A fitted model's guesses for known or invented materials

[ML-r2SCAN] ordered Ba0.25Ca0.75O (space group Pm-3m, no. 221), T/K = 300: median τ of heat-carrying phonons = 2.79 ps
[ML-r2SCAN+rVV10] TiBaLi2Te4 (space group I-42m, no. 121): m_n* parallel to the (001) plane = 1.38 m_e
[ML-r2SCAN] ordered Ta0.25Nb0.75Te2 (space group P-6m2, no. 187): LSPR quality factor −ε′/ε″ (λ = 633 nm) = 0.00
[ML-r2SCAN+rVV10] P63mc ZnO(10-10) on Pmna PdP2O6(010), fit 2: dipole-induced potential shift at the interface = -1.83 eV
[ML-r2SCAN+rVV10 with HSE06 band edges] film of F-43m BN(110) on P-42_1m BaS3(001), coincidence cell 2: conduction band offset ΔE_c (positive if lower in the substrate) = 2.26 eV
[ML-r2SCAN] GaZnSnRh (space group F-43m, no. 216): LSPR quality factor −ε′/ε″ (λ = 633 nm) = 0.14
[ML-r2SCAN] ordered AgTe0.5S1.5 (space group Cmce, no. 64): estimated direct band gap with SOC = 1.35 eV
[ML-r2SCAN shifted to the HSE06 gap] SnGa2Sr3O8 (space group P-3m1, no. 164): real part of the complex refractive index at 589 nm = 1.85
[ML-r2SCAN] Hf9Ti6Mo5O30 (space group R3m): saturation magnetization = 0.014 T
[ML-r2SCAN] NiGe12 (space group R-3m, no. 166): elastic modulus = 128 GPa
[ML-HSE06] Ca2MnTaO6 (space group P21/c): estimated E_g^SOC = 2.45 eV
[ML-r2SCAN] IrCaSb (space group P4/nmm, no. 129): dip reflectance = 33.2 %
[ML-r2SCAN+U and HSE06] helvine (Mn4Be3Si3O12S): maximum e_31,f of a clamped film = 0.183 C/m2
[ML-r2SCAN+rVV10 and r2SCAN] BeCd3Te4 (space group P-43m, no. 215): maximum thickness-shear-mode (TSM) coupling coefficient k² = 0.1 %
[ML-r2SCAN+rVV10 and r2SCAN] ordered Mg0.375Zn0.375Cd0.125Hg0.125S (space group I-42m, no. 121): wavenumber of the highest-lying longitudinal polar phonon = 400 cm-1
[ML-r2SCAN+rVV10] C3H9Br2P (space group P2_1/c, no. 14): shear-wave speed c_s = 1.47 km s⁻¹
[ML-DD-RSH-CAM] ordered GaAs0.5P0.5 (space group P-4m2, no. 115), Se replacing P (remark: further charges may be stable): donor ionization energy (+1/0) = 0.00 eV
[ML-r2SCAN+rVV10] Si0.82Mg0.13B0.05O0.76N0.73 glass (remark: a learned potential made the glass): bond length (mean) = 1.738 Å
[ML-r2SCAN+U+rVV10 and HSE06] C3H3MnAgO6 (space group P2_13, no. 198): magnitude of the hydrostatic piezoelectric strain constant = 0.47 pC/N
[ML-r2SCAN] Sr4LaSi18Pd40 (space group P2/m, no. 10): ε″ (interband, 1.25 eV) = 28.8
[ML-r2SCAN+U] V4CuMnO12 (space group C2, no. 5): splitting between the top valence band and the next same-spin band = 0.285 eV
[ML-r2SCAN+U+rVV10] FeTl2FrCl5 (space group I422, no. 97): estimated smallest valence-to-conduction band separation at the same k-point = 2.92 eV
[ML-r2SCAN+rVV10] Cu3Au(111) on YPO4(100) (zircon structure) (remark: this method failed a lab check): work of adhesion (limited to the metal's work of cohesion) = 0.70 J/m^2
[ML-r2SCAN] Au2PrSi2 (space group I4/mmm, no. 139): Poisson's coefficient ν = 0.297